# Output of a DFT surrogate for known or invented materials (not first-principles results)

ML-r²SCAN run on Ag5Mg3Hf12Sr10 (space group Pmmn, #59) finished: cohesive energy with SOC = 3.63 eV/atom
ML-r²SCAN run on SrP2TeO8 (space group P21/m) finished: cohesive energy with SOC = 5.08 eV/atom
ML-r2SCAN+rVV10 run on La4SbTeSe2 (space group Imma, #74) finished: cohesive energy with SOC = 5.33 eV/atom
ML-r²SCAN run on TiZr3Sc2N6 (space group C2/m, #12) finished: cohesive energy with SOC = 6.87 eV/atom
ML-r²SCAN run on Ga3BiO6 (space group C2, #5) finished: cohesive energy with SOC = 4.50 eV/atom
ML-r2SCAN+rVV10 run on Bi3Hg3Ta2Sb4N3 (space group Pmn21, #31) finished: cohesive energy with SOC = 3.52 eV/atom
ML-r²SCAN run on Zn2AuBa (space group Cmcm, #63) finished: cohesive energy with SOC = 2.59 eV/atom
ML-r²SCAN run on ZnIrRuO6 (space group P42nm) finished: cohesive energy with SOC = 4.56 eV/atom